Predictions of a model fitted to DFT for possibly hypothetical materials (not calculations).

Within ML-DFT-r2SCAN, the NiPdAl₂ (110) surface (#225) is found to have a r2SCAN-calculated carbon adsorption energy ΔE_C of 3.01 eV. the ZnO (10-13) surface (#186) was studied in an ML model of the study of adsorption in HSE06 (starting from r2SCAN's structures), where its HSE06 adsorption energy of CO equals -0.54 eV. Within an ML model of the study of adsorption in HSE06+D4 (starting from r2SCAN's structures), the (111) surface of Na3Si17 (Fd-3m) is found to have a ΔE_ads of N (HSE06-D4) of -0.89 eV. Within ML-RPBE, the Ba₃Sr₄Gd₃Y₃PtTe₁₂ (10-10) surface (#146) is found to have a RPBE ΔE_ads(*Cl) of -2.39 eV. The (102) surface of W2MnSb (Pmma) was studied in ML-DFT-r2SCAN, where its r2SCAN-calculated oxygen adsorption energy ΔE_O equals -1.17 eV. Within an ML model of the study of adsorption in HSE06+D4 (starting from r2SCAN's structures), the Sr₅ZnGa₄ (112) surface (#123) is found to have an OH adsorption energy (HSE06+D4) of -1.89 eV. the Rh₄Ge₃As (01-12) surface (#146) was studied in ML-RPBE, where its CH₃ adsorption energy using the revised PBE functional of Hammer, Hansen and Nørskov equals 0.83 eV. Within ML-DFT-r2SCAN, the MoC (10-10) surface (#187) is found to have a r2SCAN-calculated carbon adsorption energy ΔE_C of 0.76 eV. Within an ML model of the study of adsorption in HSE06+D4 (starting from r2SCAN+rVV10's structures), the (001) surface of Mn4Ru2OsFe5 (P4/mmm) is found to have a CO adsorption energy (HSE06+D4) of -2.35 eV. Within ML-DFT-r2SCAN, the (0001) surface of HfTi4Se8 (R-3m) is found to have a r2SCAN-calculated hydrogen adsorption energy ΔE_H of -0.23 eV. The (20-1) surface of Sr2Y2O2S3 (C2/m) was studied in ML-DFT-r2SCAN, where its r2SCAN-calculated hydrogen adsorption energy ΔE_H equals 1.09 eV. the RhPt₃B (11-20) surface (#189) was studied in ML-RPBE, where its RPBE ΔE_ads(*H) equals -0.46 eV. the B₂CO (211) surface (#227) was studied in ML-DFT-r2SCAN, where its DFT-r2SCAN COOH adsorption energy equals -1.77 eV. Within an ML model of the study of adsorption in HSE06 (starting from r2SCAN's structures), the (100) surface of ScAuC2 (Amm2) is found to have a HSE06 ΔE_ads(H) of -0.49 eV. the SrN₂ (11-2) surface (#15) was studied in ML-RPBE, where its RPBE ΔE_ads(*H) equals 0.18 eV. The (132) surface of LaYSc4 (Cmcm) was studied in ML-DFT-r2SCAN, where its DFT-r2SCAN COOH adsorption energy equals -3.46 eV. Within ML-BEEF-vdW, on RPBE's structures, the Pd₁₆Se₇ (001) surface (#123) is found to have an E_ads of N₂ (BEEF-vdW) of 1.22 eV. the Ta₂Pd₅W₅ (001) surface (#12) was studied in ML-RPBE, where its RPBE ΔE_ads(*N) equals 0.05 eV. The (001) surface of Mn8Ge (Fmmm) was studied in ML-DFT-r2SCAN, where its r2SCAN-calculated hydrogen adsorption energy ΔE_H equals -0.61 eV. Within an ML model of the study of adsorption in HSE06 (starting from r2SCAN's structures), the (11-1) surface of Zr2HSi (P21/m) is found to have a HSE06 ΔE_ads(O) of -2.25 eV. Within an ML model of the study of adsorption in HSE06 (starting from r2SCAN's structures), the Ag₁₁S₉ (11-20) surface (#160) is found to have a HSE06 ΔE_ads(H) of -0.46 eV. Within ML-RPBE, the Cr₂TiO₃ (001) surface (#123) is found to have a RPBE ΔE_ads(*N) of -0.85 eV. Within an ML model of the study of adsorption in HSE06 (starting from r2SCAN's structures), the Cu₅Si₂Bi₂Ir₃S₃ (011) surface (#25) is found to have a HSE06 ΔE_ads(O) of 0.58 eV. Within an ML model of the study of adsorption in HSE06+D4 (starting from r2SCAN's structures), the PbBi₂Se₄ (0001) surface (#166) is found to have a ΔE_ads of S (HSE06-D4) of 1.24 eV. Within an ML model of the study of adsorption in HSE06 (starting from r2SCAN's structures), the SrLu₂O₄ (001) surface (#4) is found to have a HSE06 ΔE_ads(F) of 0.03 eV. The (10-10) surface of Ti2AlPt (P63/mmc) was studied in ML-DFT-r2SCAN, where its DFT-r2SCAN CO adsorption energy equals -2.45 eV. Within an ML model of the study of adsorption in HSE06+D4 (starting from r2SCAN's structures), the ScFe(BO₃)₂ (01-12) surface (#148) is found to have an OH adsorption energy (HSE06+D4) of 2.17 eV. Within ML-RPBE, the BiRuO₄ (11-1) surface (#13) is found to have a RPBE ΔE_ads(*H) of -1.04 eV. Within an ML model of the study of adsorption in HSE06 (starting from r2SCAN's structures), the CaNi₂O₄ (001) surface (#12) is found to have a HSE06 ΔE_ads(H) of -1.69 eV. Within an ML model of the study of adsorption in HSE06 (starting from r2SCAN's structures), the BAsO₃ (11-23) surface (#146) is found to have a HSE06 ΔE_ads(F) of 1.23 eV. the La₉Lu₃BiSb₃C₈ (116) surface (#119) was studied in ML-DFT-r2SCAN, where its r2SCAN-calculated hydrogen adsorption energy ΔE_H equals -0.93 eV. Within an ML model of the study of adsorption in HSE06+D4 (starting from r2SCAN's structures), the (001) surface of Cu2NiAs (Amm2) is found to have a ΔE_ads of O (HSE06-D4) of 1.26 eV.